Estimates, from a fitted model

Columns: ML-estimated band gap energy [eV]; ML-estimated bulk modulus B [GPa]
NdYbO3: 4.0, 150
PdLiCsS2: 1.7, 32
LiMgP0.88V0.12O4: 4.3, 90
Zn3S2Se: 3.2, 74
Pt2Cu3K10Cl20: 1.7, 17
SnSmRbSe4 (P2_12_12_1): 1.9, 21
AgDyBaTe3 (Cmcm): 1.4, 38
GeSeRh: 1.0, 130
HgIn2K6Te6Se: 1.9, 17
H9Ru2N5Cl2: 2.6, 23
Zn0.3Cd0.7S: 2.7, 64
LiP2AgO4: 4.3, 34
Na2In2SiSe0.2S5.8: 3.2, 26
Tl2Te0.95Sn0.05Br6 (P4/mnc): 2.1, 18
Sn0.02Ge0.98Se (Pnma): 1.2, 36
Ca1.8Mn3Co0.2O8: 1.6, 130
Rb0.8K0.2YTe2O6: 3.7, 34
Cl2O: 2.8, 9
CsY2HW3O9: 1.3, 140
ZrCs2I4Br2: 2.4, 12
RbZn4Bi3O9: 2.7, 57
Al0.2Ga0.8Ta4Se8: 0.15, 90
NaGdZr2O6: 5.2, 150
ZnO0.73S0.27: 2.9, 120